Surrogate-model predictions

The Sr_B–V_N complex in h-BN was studied in ML-HSE, where its binding energy (positive if they attract) (between neutral defects) equals 6.53 eV.